Machine-learning estimates, not calculations

[ML-HSE06] zinc(II) oxide, pair made of Zn-site Ta and the Be interstitial (Ta_Zn–Be_i): complex binding energy ((Ta_Zn–Be_i)^4+ formed from Ta_Zn^2+ + Be_i^2+, energy released on pairing) = -1.76 eV
[estimated HSE06] cubic scandium(III) oxide [Ia-3, #206], pair made of Sc-site Y and the N interstitial (Y_Sc–N_i): complex binding energy ((Y_Sc–N_i)^3- formed from Y_Sc^0 + N_i^3-, energy released on pairing) = 0.53 eV